# A fitted model's guesses for known or invented materials (not simulated directly)

ML-r²SCAN run on Ru₂NbGe (I4/mmm, #139), (102) facet finished: E_surf = 1.9 J m-2
ML-r²SCAN run on YbCo₂ (Fd3̄m, #227), (111) facet finished: E_surf = 1.4 J m-2
ML-r²SCAN run on Ti₆InZn₇ (R3̄, #148), (077̄2) facet finished: E_surf = 1.7 J m-2
ML-r²SCAN run on Mg₉Ir₂In (P3̄m1, #164), (0001) facet finished: E_surf = 0.8 J m-2
ML-r²SCAN run on Cd₁₂Hg₃Se₅S₁₀ (C2/m, #12), (100) facet finished: E_surf = 0.3 J m-2
ML-r²SCAN run on Ba2DyCu3O7 (Pmmm), (001) surface finished: E_surf = 0.8 J m-2
ML-r²SCAN run on Nb₆BeIn (Pm3̄, #200), (201) facet finished: E_surf = 2.1 J m-2
ML-r²SCAN run on S₁₃Te₉ (P2/m, #10), (101) facet finished: E_surf = 0.1 J m-2
ML-r2SCAN+rVV10 run on Ba₂Ir₂Fe (R3̄m, #166), (0001) facet finished: E_surf = 0.3 J m-2
ML-r2SCAN+rVV10 run on Li₂Ge₄S₉ (Imm2, #44), (130) facet finished: E_surf = 0.4 J m-2
ML-r²SCAN run on Sc₇Ru₂Se₂ (Imm2, #44), (130) facet finished: E_surf = 1.0 J m-2
ML-r²SCAN run on Y₃Zn₃Al (C2/m, #12), (010) facet finished: E_surf = 1.3 J m-2
ML-r2SCAN+U run on CaPtF₆ (R3̄, #148), (404̄1) facet finished: E_surf = 0.5 J m-2
ML-PBEsol run on EuRh₂As₂ (I4/mmm, #139), (114) facet finished: E_surf = 0.9 J m-2
ML-r²SCAN run on Ba2AgLuO4 (P4/mmm), (102) surface finished: E_surf = 0.8 J m-2
ML-r²SCAN run on La3Mg7Tl4 (C2/m), (11-1) surface finished: E_surf = 0.9 J m-2
ML-r2SCAN+rVV10 run on GeSb₄Te₇ (P3̄m1, #164), (0001) facet finished: E_surf = 0.2 J m-2
ML-r2SCAN+rVV10 run on ReSi18N30H11 (P1), (103) surface finished: E_surf = 1.9 J m-2
ML-r²SCAN run on Ca₇BO₇N (P3m1, #156), (112̄0) facet finished: E_surf = 1.0 J m-2
ML-r2SCAN+rVV10 run on La₄AuCr₃ (P4/mmm, #123), (113) facet finished: E_surf = 1.1 J m-2
ML-r2SCAN+rVV10 run on C9H9ClN4O (P-1), (001) surface finished: E_surf = 0.1 J m-2
ML-r²SCAN run on Mg₄Al₉Pt₃Rh₂ (R3̄m, #166), (011̄2) facet finished: E_surf = 1.4 J m-2
ML-PBEsol run on SrPt₂Ge₂ (P2₁/c, #14), (101̄) facet finished: E_surf = 1.0 J m-2
ML-r2SCAN+rVV10 run on C₁₈H₁₈FNO (P1̄, #2), (1̄11) facet finished: E_surf = 0.1 J m-2
ML-r²SCAN run on CdZnGe₂As₄ (I4̄2m, #121), (102) facet finished: E_surf = 0.6 J m-2
ML-r2SCAN+rVV10 run on TaNb2 (Cmmm), (010) surface finished: E_surf = 2.6 J m-2
ML-r²SCAN run on TiIrAu (C2/m, #12), (221) facet finished: E_surf = 1.6 J m-2
ML-r²SCAN run on Sr₂CoHfO₆ (P2₁/c, #14), (112) facet finished: E_surf = 1.4 J m-2
ML-r²SCAN run on Y₄Fe₂O₉ (Pm, #6), (001) facet finished: E_surf = 1.1 J m-2
ML-r²SCAN run on YSc₂AgC (P4/mmm, #123), (001) facet finished: E_surf = 1.3 J m-2
ML-r²SCAN run on WNi₆Rh₂ (C2/m, #12), (001) facet finished: E_surf = 2.4 J m-2
ML-r²SCAN run on Ni4CdSi3 (Pmn21), (110) surface finished: E_surf = 1.4 J m-2